Values estimated by a neural network for known or invented materials (not simulated directly):

Q: What does ML-DFT-r2SCAN give for Hf5O24Ti7 [Pc]?
A: The hole effective mass m_h* is 5.9 mₑ.

Q: What does ML-r2SCAN+U give for Mn2ZnFe7Co3GeO19 [P-1]?
A: The hole effective mass m_h* is 3.9 mₑ.

Q: What does ML-r2SCAN+U give for Mg2MoO12OsTa2 [C2]?
A: The hole effective mass m_h* is 4.9 mₑ.

Q: What does ML-DFT-r2SCAN give for O6Pd2Zr [Cmcm]?
A: The hole effective mass m_h* is 2.66 mₑ.

Q: What does ML-DFT-r2SCAN give for Fe2OSe3Zn2 [P-4m2]?
A: The hole effective mass m_h* is 4.0 mₑ.

Task: estimate the ML-DFT-r2SCAN result for Ba3O12Ra3S2 [P-1].
Answer: hole effective mass m_h* 6.0 mₑ

Q: What does ML-DFT-r2SCAN give for Bi2MnS6Sr [C2/c]?
A: The hole effective mass m_h* is 1.43 mₑ.

Q: What does ML-DFT-r2SCAN give for FrB9H14 [P-1]?
A: The hole effective mass m_h* is 9.6 mₑ.